Estimates, from a fitted model

# ML-estimated band gap [eV]; ML-estimated thermal conductivity [W/(cm K)]; ML-estimated highest zone-centre phonon frequency [cm⁻¹]
OP = 4.95 0.077 1000
Na2Gd2Sb2Se9 = 1.24 0.0075 240
Cu₁.₈₅Zn₀.₆₆Cd₀.₁₁Mg₀.₃₃SnS₄.₁ = 1.48 0.0237 380
CuBi0.99As0.01PdSe3 [P212121] = 0.50 0.0073 230
orthorhombic SrCs₃BP₄O₁₄ [P2₁2₁2₁] = 6.92 0.0111 1300
BC₃ = 1.62 0.72 1900
Al₀.₀₄Au₀.₉₆Br₃ = 1.34 0.0064 290
SrTiAlGaSe₆ = 1.55 0.0063 410
NaAg₂SbSe₄ = 1.56 0.00414 250
Ge1.6In0.4Se3 = 1.74 0.0105 320
Pb₀.₆₈Sn₀.₃₂Se = 0.08 0.0136 47
Nd₂GeS₅ = 2.35 0.0139 400
Na₂MgGeS₄ = 3.57 0.0153 430
LiTlO = 2.03 0.0258 530
triclinic Ca₂SrSi₃O₉ [P1̄] = 7.00 0.0228 1100
Li₂SiS₀.₀₄Te₂.₉₆ = 1.73 0.0162 450
triclinic Cs₂GeSe₃ [P1̄] = 2.31 0.0061 300
MgSb₂S₃.₈O₀.₂ = 1.75 0.0120 420
Cs₂Cd(SO₃)₂ = 5.24 0.0103 1000
EuNaScSe₃ = 1.79 0.0141 240
SrReF₉ = 3.56 0.0099 810
Mg2Si0.12Ge0.88 = 0.70 0.0412 270
As1.98P0.02Os = 0.88 0.135 340
CaGeOS₁.₈Te₀.₂ = 3.19 0.0129 800
Na₄Sc₂Sr₂Si₂S₁₁ = 2.92 0.0115 550
trigonal CsNb₃Te₂O₁₂ [P3̄m1] = 3.45 0.0129 940
Ce(TlSe)3 = 1.08 0.0051 180
Rb₄CdBiTeCl₇ = 2.39 0.00377 260
RbEuBr3 = 2.96 0.0083 160
BaZnAs2O5 = 3.79 0.0144 820
monoclinic KNi₄(BO₃)₃ [P2/c] = 3.46 0.0494 1300
Al₂O₁₃P₀.₈V₃.₂ = 3.03 0.0361 1100